Estimated by a model fitted to DFT

ML-estimated r2SCAN+rVV10 run on CsF (110) [Fm3̄m] covered by PtSi (101) [Pnma] (remark: this method failed a lab check: work of separation) finished: work of separation = 0.75 J/m²
ML-estimated r2SCAN+rVV10 run on NbB (010) [Cmcm] covered by Sn (101) [I4₁/amd] finished: work of separation = 3.35 J/m²